Estimated by a model fitted to DFT

Calculations on CrSb(0001) on a ZrSi(001) substrate with estimated r²SCAN+rVV10 yield an interface separation energy of 2.49 J/m2.